Surrogate-model predictions

[ML-r2SCAN+rVV10] Pm-3m HfRu(110) on P-3m1 Ni2In3(01-11): interface separation energy = 2.71 J m⁻²
[ML-r2SCAN+rVV10] film of P6₃/mcm Hf₅Al₃N(10-10) on I4/mmm Pt₂Si(112): interface separation energy = 3.86 J m⁻²
[ML-r2SCAN+rVV10] film of Cmcm CaAg(001) on P-62m Pd₂Si(0001): interface separation energy = 2.33 J m⁻²
[ML-r2SCAN+rVV10] W(110) deposited on ZnTiO₃(10−14) (ilmenite type) (remark: this method failed a lab check: a work of adhesion's change between two substrates): work of interfacial separation per unit area = 2.11 J m⁻²